Surrogate-model predictions

Calculations on C on the O site paired with a Cu_i interstitial in HfZrO4 (Pc) (an ordered alloy) with surrogate HSE06 yield a binding energy for C_O(-2) + Cu_i(-1) → C_O–Cu_i(-3) of 0.57 eV.

Calculations on iron on the silicon site beside arsenic at an oxygen site in α-quartz SiO2 with surrogate HSE06 yield a binding energy (positive if they attract) (between neutral defects) of 3.11 eV.

With ML-predicted HSE06, we obtain for substitutional Ta on the Ti site in the first coordination shell of the K-on-Ti substitution in rutile TiO2 (P42/mnm) an energy gain upon K_Ti(-1) + Ta_Ti(+1) → K_Ti–Ta_Ti(0) of 0.12 eV.

With surrogate HSE06, we obtain for sodium on the aluminum site beside a F_O substitution in θ-Al2O3 a pair binding energy for a Fermi level at the conduction band's bottom of 1.06 eV.

Calculations on a complex of substitutional rhenium on the hafnium sublattice and the hafnium vacancy in monoclinic HfO2 (P21/c) with estimated HSE06 yield a binding energy evaluated at the host's own trapped hole's level of -0.78 eV.

With estimated HSE06, we obtain for a nearest-neighbor pair of indium replacing a zirconium atom and arsenic in place of one oxygen atom in monoclinic ZrO2 (P21/c) an association energy for As_O(+3) + In_Zr(-1) → As_O–In_Zr(+2) of 1.36 eV.

Calculations on selenium replacing a silicon atom paired with an extra, interstitial fluorine atom in 4H-SiC with ML-estimated HSE06 yield a binding energy of the -1 complex of 0.55 eV.

With estimated HSE06, we obtain for an extra F atom between lattice sites paired with Ga at an interstitial site at nearest-neighbour distance in wurtzite GaN (P63mc) a binding energy with the Fermi level at the valence band's top of 0.8 eV.